Machine-learning estimates (not first-principles results)

Formula	Method	Remark	Predicted band gap energy by the Tauc method [eV]
amorphous silicon-antimony-tellurium-selenium (33 at.% Si, 31 at.% Sb, 6 at.% Te and 30 at.% Se)	ML-r²SCAN with HSE06's shift	a learned potential made the glass; this method failed a lab check	0.81